ML-r²SCAN gives Al3MgYSiO9 (#55) a bulk modulus B_0 of 184 GPa. ML-r²SCAN gives TiLa2BaO6 (#7) a bulk modulus B_0 of 124 GPa. ML-r²SCAN gives NbSmGe2 (#166) a bulk modulus B_0 of 109 GPa. ML-r²SCAN predicts that LaWN2 (P63/mmc) has a bulk modulus B_0 of 219 GPa. ML-r²SCAN gives V2NaK3O7 (#12) a bulk modulus B_0 of 40.1 GPa. ML-r²SCAN gives Ca3Co (Fm-3m) a bulk modulus B_0 of 24.2 GPa. ML-r2SCAN+rVV10 gives La2SeSO (#15) a bulk modulus B_0 of 71 GPa. ML-r²SCAN predicts that Y3In3Al2 (Cmcm) has a bulk modulus B_0 of 67 GPa. ML-r2SCAN+rVV10 gives MoSi2CN3 (#160) a bulk modulus B_0 of 132 GPa. ML-r²SCAN predicts that Ca2ThHf6O16 (R-3) has a bulk modulus B_0 of 183 GPa. ML-r²SCAN gives Sr3YbRhO6 (R-3c) a bulk modulus B_0 of 121 GPa. ML-r²SCAN predicts that BrClF6 (#62) has a bulk modulus B_0 of 10.3 GPa.